Machine-learning estimates, not calculations

Within surrogate r²SCAN+rVV10, the trigonal Sc2C(01-11)/monoclinic Ni3Sn4(100) interface is found to have an ideal work of separation of 2.97 J m⁻².